A fitted model's guesses

compound & space group & functional & result \\
\hline
SiSe3 & No. 64 & ML-r2SCAN+rVV10 & phonon free energy Fph(1000 K) -406 meV atom⁻¹ \\
Fm-3m BaTe(100) on Fm-3m TiP(100) & - & ML-r2SCAN+rVV10 & shortest interatomic distance across the interface 3.03 Å \\
Zr2NiSi4Te2 & I4/mmm & ML-r²SCAN & volume magnetization μ0M 0.018 T \\
Cd4S3Se & No. 25 & ML-r2SCAN+rVV10 & stiffness matrix element C33 76 GPa \\
Mn2CuAl & F-43m & ML-r²SCAN & cv at 298 K 0.460 J/(g K) \\
RhFe2V2Al3Zr & No. 47 & ML-r²SCAN & ρ0λ along the best axis 17.1 ×10⁻¹⁶ Ω m² \\
lanthanum phosphate & No. 11 & ML-r2SCAN shifted to the HSE06 gap & E_onset (direct absorption, α = 1/μm) 7.46 eV \\
C8H6F3NO & P-1 & ML-r²SCAN & Eg (r2SCAN, no SOC) 3.37 eV \\
RhCr2Te4 & No. 91 & ML-r²SCAN & Young's modulus 74 GPa \\
cesium hexafluoroniobate & No. 148 & ML-r²SCAN & electron eff. mass (ab plane) 31 m_e \\
NiScAs & No. 194 & ML-r²SCAN & volume magnetization μ0M 0.033 T \\
Y2HAl3 & No. 166 & ML-r²SCAN & ε2^inter(0.75 eV) 31.0 \\